# Neural-network predictions for materials that may not exist (not simulated directly)

At the ML-r²SCAN+rVV10 with HSE06 band edges level, the ScNiBi(100)/Bi2MoO6(120) interface shows a valence-band offset (film minus the substrate) of 3.14 eV.
At the ML-DFT (PBEsol) level, the (10-10) facet of AlTi4P3 (No. 194) shows a surface formation energy of 1.66 J/m^2.
At the ML-hybrid DFT (HSE06) level, LiMgAlAs2 (Pna21) shows a predicted band gap of 2.20 eV.
According to ML-hybrid DFT (HSE06), La3Bi5O12 (No. 1) has an ε∞ of 4.54.